formula & space group & system & functional & remark & result \\
\hline
melt-quenched amorphous La0.53Ti0.32Hf0.15O1.735 & - & - & ML-r2SCAN meta-GGA & a learned potential made the glass & static dielectric constant 23.8 \\
La3InO6 & R-3 & O vacancy, in the growth that favours it most & ML-r2SCAN with HSE06 band edges & further charges may be stable & midgap formation energy 1.29 eV \\
tetragonal Nb4MnSi3 & I4/mcm, #140 & - & ML-r2SCAN meta-GGA & - & plasma frequency 2.09 eV \\
BaRe4B4 & P42/n & - & ML-r2SCAN meta-GGA & - & plasma frequency 2.24 eV \\
Fm-3m CoSi2(110) on Pnma CsPbBr3(010) & - & - & ML-r2SCAN+rVV10 & this method failed a lab check & ideal work of separation (W_sep) 0.66 J/m^2 \\
tetragonal YSc4N4 & I4/m, #87 & - & ML-r2SCAN meta-GGA & - & ΔE_f -1.87 eV atom⁻¹ \\
junction between β-Al0.25In0.5Ga1.25O3 and β-Ga2O3, coherently strained to (−201)-oriented β-Al0.25Ga1.75O3 & - & - & an ML model of a dielectric-dependent hybrid + SOC & this method failed a lab check & E_c(second layer) - E_c(first layer) 0.09 eV \\
YCaInCl6 & R-3 & - & ML-r2SCAN+rVV10 & - & hole mass 1.64 m_0 \\
Zn6GeSi2S12 & I-42m & (103) surface & ML-r2SCAN meta-GGA & - & E_vac − E_VBM 6.18 eV \\
junction between InSb0.3125As0.6875 and GaSb0.25As0.75, coherently strained to (001)-oriented InP & - & - & ML-HSE06 + SOC & this method failed a lab check & E_v(first layer) - E_v(second layer) 0.25 eV \\
amorphous SiO2/HfO2 with an oxide layer of Ce, at 10.9×10¹⁴ cations/cm² & - & - & ML-r2SCAN meta-GGA & a learned potential made the glass; this method failed a lab check; the HfO2 is largely crystalline & gate threshold voltage shift -0.486 V \\
fcc Au & - & single copper impurity atom & ML-r2SCAN meta-GGA & - & ΔH_sol (elemental solute reference) 0.02 eV \\
melt-quenched amorphous Si0.45Y0.24Al0.2Ta0.11O1.835 & - & - & ML-r2SCAN meta-GGA & a learned potential made the glass & predicted electronic band gap taking tail states into account 4.25 eV \\
orthorhombic Ba2Sr3Ca9 & Immm, #71 & - & ML-r2SCAN meta-GGA & - & electrical resistivity at 300 K 47 μΩ·cm \\
rhombohedral Mg3TeO6 & R-3, #148 & Al substitutional on Mg (AlMg), under the most favorable growth conditions for the defect & ML-r2SCAN with HSE06 band edges & further charges may be stable & midgap formation energy 0.51 eV \\
Fe3Ge/Si(100) & - & - & ML-r2SCAN meta-GGA & - & interfacial energy per unit area (γ_int) 2.23 J/m^2 \\
wurtzstannite Cu2ZnSnS4 & - & (1 2 0) slab, from the bulk band edges & ML-HSE06 hybrid DFT & - & E_vac − E_VBM 5.71 eV \\
monoclinic C11H12F2Ag4O3 & P21, #4 & - & ML-r2SCAN+rVV10 & - & electron effective mass m* 2.01 m_0 \\
orthorhombic Nb3N4 & Immm, #71 & - & ML-r2SCAN meta-GGA & - & average linear thermal expansion coefficient at 300 K 6.8 ppm/°C \\
melt-quenched amorphous Ge0.4As0.11S0.49 & - & - & ML-r2SCAN with HSE06's shift & a learned potential made the glass; this method failed a lab check & predicted optical band gap E_g from the Tauc plot 1.25 eV \\
hexagonal PrCo4B & P6/mmm, #191 & Co vacancy migration, path: the easiest & ML-r2SCAN on a learned potential's paths & - & migration barrier 1.39 eV \\
orthorhombic Zr3Os2AuSb3 & Imm2, #44 & (0 1 0) slab, from the bulk band edges & ML-HSE06 hybrid DFT & - & E_vac − E_VBM 4.40 eV \\
orthorhombic Gd5BeCu6 & Immm, #71 & Gd_Be–Be_Gd double antisite, charge: 0 & ML-r2SCAN meta-GGA & - & swap energy ΔE_swap for two nearby atoms 1.30 eV \\
monolayer SnS on ZrSiS & - & - & ML-r2SCAN+rVV10 & - & work of adhesion W_adh for rigid separation 0.35 J/m^2 \\
monoclinic Li2BeSi4C8 & Pc, #7 & - & ML-r2SCAN meta-GGA & - & hole mass 0.78 m_0 \\
CsNa5Bi2 & Immm & - & ML-r2SCAN+rVV10 & - & hole mass 0.89 m_0 \\
Pb(110) on ZnPdF6(0001) & - & - & ML-r2SCAN+rVV10 with HSE06 band edges & this method failed a lab check & n-type Schottky barrier height 0.55 eV \\
KZrAgTe3 & P21/m & - & ML-r2SCAN+rVV10 & - & hole mass 0.49 m_0 \\
Ba3Lu on an a-SiO2 substrate & - & - & ML-r2SCAN meta-GGA & a learned potential made the glass; this method failed a lab check & gate electrode EWF 2.82 eV \\
RbAlGa2S5 & P1 & - & ML-r2SCAN meta-GGA & - & bulk elastic modulus 23.2 GPa \\
orthorhombic Sr3SnGe2I12 & Pmm2, #25 & (0 0 1) slab & ML-r2SCAN+rVV10 & - & E_vac − E_VBM 6.05 eV \\
YGe on c-BN(001) & - & - & ML-r2SCAN meta-GGA & - & interfacial energy per unit area (γ_int) 2.78 J/m^2 \\